Machine-learning estimates, not calculations

Q: What does estimated HSE06 give for Mn on Ga's site next to P on Ga's site in wurtzite GaN (P63mc)?
A: The pair binding energy (energy released on pairing) for Fermi energy at the valence band edge is -1.01 eV.

Q: What does estimated HSE06 give for a Sr_Al-Sn_Al pair in wurtzite aluminum nitride (P63mc)?
A: The pair binding energy (energy released on pairing) for (Sn_Al–Sr_Al)^{+} from Sn_Al^{+} + Sr_Al^{0} is 0.18 eV.

Task: estimate the surrogate HSE06 result for a Cr_i-V_Si pair in diamond cubic silicon (Fd-3m).
Answer: pair binding energy (energy released on pairing) for (V_Si–Cr_i)^{-} from V_Si^{2-} + Cr_i^{+} 2.68 eV

Task: estimate the surrogate HSE06 result for a V_O-C_O pair in wurtzite beryllia.
Answer: pair binding energy (energy released on pairing) for (C_O–V_O)^{2-} from C_O^{2-} + V_O^{0} 0.59 eV

Task: estimate the ML-HSE06 result for a Ti_Ga-Al_Zn pair in InGaZnO4 (IGZO) (P2/m) (compositionally ordered alloy).
Answer: pair binding energy (energy released on pairing) for neutral pair from neutral constituents -0.28 eV

Task: estimate the ML-HSE06 result for a complex of vanadium substituting for Si and Be substituting for Si in 4H-silicon carbide.
Answer: pair binding energy (energy released on pairing) for Fermi energy at the valence band edge 0.37 eV

Task: estimate the surrogate HSE06 result for Ta on Ga's site next to a vacancy of Ga in zinc-blende GaP (F-43m).
Answer: pair binding energy (energy released on pairing) for (Ta_Ga–V_Ga)^{+} from Ta_Ga^{2+} + V_Ga^{-} 1.12 eV

Task: estimate the ML-predicted HSE06 result for a Si_Sc-C_Sc pair in bixbyite scandium(III) oxide.
Answer: pair binding energy (energy released on pairing) for (C_Sc–Si_Sc)^{0} from C_Sc^{-} + Si_Sc^{+} 1.29 eV

Task: estimate the ML-estimated HSE06 result for a V_Si-S_Ge pair in zincblende Si0.5Ge0.5 (F-43m) (compositionally ordered alloy).
Answer: pair binding energy (energy released on pairing) for (S_Ge–V_Si)^{0} from S_Ge^{+} + V_Si^{-} 2.53 eV

Q: What does ML-HSE06 give for a Cu_i-Te_O pair in ordered Hf0.5Zr0.5O2 (Pc) (compositionally ordered alloy)?
A: The pair binding energy (energy released on pairing) for (Te_O–Cu_i)^{+} from Te_O^{0} + Cu_i^{+} is 0.64 eV.

Q: What does estimated HSE06 give for Hf on Si's site next to Sc on Si's site in Si2N2O (Cmc21)?
A: The pair binding energy (energy released on pairing) for (Hf_Si–Sc_Si)^{-} from Hf_Si^{0} + Sc_Si^{-} is 0.09 eV.

Q: What does surrogate HSE06 give for Ga on O's site next to Lu on Ti's site in rutile TiO2 (P42/mnm)?
A: The pair binding energy (energy released on pairing) for (Ga_O–Lu_Ti)^{0} from Ga_O^{+} + Lu_Ti^{-} is 0.23 eV.

Q: What does surrogate HSE06 give for a P_O-As_Zn pair in wurtzite zinc(II) oxide (P63mc)?
A: The pair binding energy (energy released on pairing) for neutral pair from neutral constituents is 2.53 eV.

Task: estimate the ML-estimated HSE06 result for a Ni_Sr-Mg_Ti pair in tetragonal strontium titanium oxide (I4/mcm).
Answer: pair binding energy (energy released on pairing) for Fermi energy at mid-gap 0.1 eV

Q: What does estimated HSE06 give for a Na_i-Fe_Sn pair in rutile stannic oxide (P42/mnm)?
A: The pair binding energy (energy released on pairing) for Fermi energy at the conduction band edge is 0.2 eV.

Q: What does estimated HSE06 give for a Ga_As-Al_Ga pair in cubic gallium(III) arsenide?
A: The pair binding energy (energy released on pairing) for (Al_Ga–Ga_As)^{2-} from Al_Ga^{0} + Ga_As^{2-} is -0.06 eV.